A fitted model's guesses for known or invented materials (not simulated directly)

ML-r2SCAN+U gives cubic Mg2ZnMoO6 (100) [Fm-3m] a scalar surface stress ½ Tr f (positive if tensile) of 0.47 N/m.
ML-r²SCAN gives rhombohedral SrTi(GaO3)2 (0001) [R-3] a scalar surface stress ½ Tr f (positive if tensile) of -1.06 N/m.
ML-r²SCAN predicts that monoclinic TlGe5Se8 (13-1) [C2/m] has a scalar surface stress ½ Tr f (positive if tensile) of 0.12 N/m.
ML-r²SCAN gives the (111) surface of IrGa [Pm-3m] a scalar surface stress ½ Tr f (positive if tensile) of 3.76 N/m.
ML-r²SCAN predicts that tetragonal yttrium hexaboride (201) [P4/nbm] has a scalar surface stress ½ Tr f (positive if tensile) of 1.00 N/m.
ML-r²SCAN predicts that tetragonal LaRuTaN (001) [P4/nmm] has a scalar surface stress ½ Tr f (positive if tensile) of 2.01 N/m.
ML-r²SCAN predicts that orthorhombic Mn7C (100) [Cmmm] has a scalar surface stress ½ Tr f (positive if tensile) of 1.00 N/m.
ML-r²SCAN gives orthorhombic Sr4B2ON4 (100) [Cmce] a scalar surface stress ½ Tr f (positive if tensile) of 0.21 N/m.
ML-r²SCAN gives tetragonal Cd3Sc2O7 (101) [I4/mmm] a scalar surface stress ½ Tr f (positive if tensile) of 0.32 N/m.
ML-r²SCAN predicts that orthorhombic CaNiO2 (101) [Pnma] has a scalar surface stress ½ Tr f (positive if tensile) of 0.55 N/m.
ML-r²SCAN predicts that tetragonal ZrV2 (110) [I4122] has a scalar surface stress ½ Tr f (positive if tensile) of 1.04 N/m.
ML-r²SCAN predicts that hexagonal AgSn (10-10) [P63/mmc] has a scalar surface stress ½ Tr f (positive if tensile) of 0.40 N/m.
ML-r²SCAN predicts that tetragonal Au2CuPS4 (110) [I-4] has a scalar surface stress ½ Tr f (positive if tensile) of 0.62 N/m.
ML-r²SCAN predicts that monoclinic La4IrPtAu2 (001) [P2/m] has a scalar surface stress ½ Tr f (positive if tensile) of 0.17 N/m.
ML-r2SCAN+U predicts that orthorhombic potassium nickel trifluoride (010) [Cmcm] has a scalar surface stress ½ Tr f (positive if tensile) of 0.13 N/m.
ML-r²SCAN predicts that orthorhombic AlPtSi (102) [Pnma] has a scalar surface stress ½ Tr f (positive if tensile) of 0.72 N/m.